Machine-learning estimates, not calculations

Compound  Functional  Remark  Work of separation [J/m²]
tetragonal ThOTe (001)/tetragonal RbAgO (110) interface  ML-r2SCAN+rVV10  -  0.31
R32 Ni3S2(01-12) on R-3m LiRhO2(10-14)  ML-r2SCAN+rVV10  this method failed a lab check: work of separation  1.66